Estimates, from a fitted model

ML-estimated dielectric constant ε_∞:
Ti4Fe3CaO12: 6.0
Cd0.98Zn0.02As2: 11.3